Surrogate-model predictions

rhombohedral LiTaO3, S substituting O and migrating via a O vacancy [0] by ML-r2SCAN -> kinetic barrier to long-range diffusion 3.82 eV
Si3N4 [P63/m], Zn interstitial in the +1 charge state, β-phase by ML-predicted r2SCAN -> long-range migration barrier 0.12 eV
GaSb [F-43m], Pt_int carrying total charge 0, zinc-blende by ML-estimated HSE06 -> long-range migration barrier 0.48 eV
InP [F-43m], H_int with charge -1, zinc-blende by ML-predicted r2SCAN -> rate-limiting migration barrier 1.09 eV
Cu2O [Pn-3m], Al interstitial with charge +3, cuprite by estimated r2SCAN -> migration barrier 0.73 eV
rock-salt MgO, +1 state of P in interstitial configuration by ML-HSE06 -> migration barrier 1.4 eV
Si, Cu_i, q = +2, diamond-cubic by ML-estimated r2SCAN -> hopping barrier for long-range diffusion 0.4 eV
SiO<sub>2</sub> [P3<sub>2</sub>21], interstitial vanadium diffusion, α-quartz, triply positive by ML-estimated HSE06 -> migration barrier 0.58 eV
bixbyite In2O3, +1 state of vacancy-assisted As on O sites (with V_O) by ML-r2SCAN -> kinetic barrier to long-range diffusion 2.28 eV
ZnTe [F-43m], tantalum migration by the interstitial mechanism, zinc-blende, charge -1 by ML-predicted r2SCAN -> diffusion barrier 1.4 eV
SiC [P63mc], Re_C-V_C pair in the 0 charge state, 4H by estimated HSE06 -> migration barrier 4.42 eV
zinc-blende CdTe, Sn_int carrying total charge +4 by ML-r2SCAN -> migration barrier 1.37 eV
BAs [F-43m], interstitial ruthenium diffusion, zinc-blende, charge +1 by surrogate r2SCAN -> activation energy for migration 1.93 eV
YF3 [Pnma], +1 state of W_int, orthorhombic by ML-estimated r2SCAN -> kinetic barrier to long-range diffusion 1.48 eV
TaC [Fm-3m], vacancy-mediated Ca_C (V_C partner), rock-salt by ML-r2SCAN -> migration energy 4.15 eV
AlAs [F-43m], Ca interstitial with charge +2, zinc-blende by ML-predicted r2SCAN -> long-range migration barrier 1.56 eV
rock-salt TiC, Ca substituting C and migrating via a C vacancy by ML-r2SCAN -> rate-limiting migration barrier 4.8 eV
rhombohedral YOF, interstitial Se atoms, q = +2 by surrogate r2SCAN -> rate-limiting migration barrier 1.6 eV
SnO, Br atom at an interstitial site with charge -1, tetragonal by estimated r2SCAN -> migration energy 0.49 eV
β-Ga2O3, interstitial N carrying total charge -3 by ML-predicted r2SCAN -> hopping barrier for long-range diffusion 1.5 eV
ZnS [F-43m], Co migration by the interstitial mechanism, zinc-blende, charge -1 by surrogate r2SCAN -> activation energy for migration 0.7 eV
GaP, Mn_int [+3], zinc-blende by ML-estimated r2SCAN -> long-range migration barrier 1.23 eV
fluorite CaF2, interstitial Br atoms in charge state +1 by ML-estimated r2SCAN -> long-range migration barrier 1 eV
GaN [P63mc], Ti_int with charge +4, wurtzite by ML-estimated r2SCAN -> migration barrier 1.73 eV
garnet Y3Al5O12, S on interstitial sites in the +2 charge state by estimated r2SCAN -> kinetic barrier to long-range diffusion 1.23 eV
BeO [P63mc], migration of interstitial Cr, wurtzite, charge +2 by ML-r2SCAN -> migration barrier 1.77 eV
TiO2, interstitial F atom [+1], anatase by estimated r2SCAN -> migration energy 1.6 eV
θ-Al2O3, -4 state of Ba substituting Al and migrating via a Al vacancy by ML-estimated HSE06 -> diffusion barrier 2.98 eV
tetragonal ZrO2, Ar interstitial [0] by surrogate r2SCAN -> migration barrier 1.28 eV
Ru, vacancy-mediated W_Ru (V_Ru partner), hcp by ML-predicted r2SCAN -> migration barrier 2.41 eV
SrTiO3 [I4/mcm], mobile interstitial As, q = -1, tetragonal by surrogate HSE06 -> migration barrier 1.09 eV
Cu [Fm-3m], Sr_Cu bound to a nearest-neighbour Cu vacancy, fcc by surrogate r2SCAN -> kinetic barrier to long-range diffusion 1.28 eV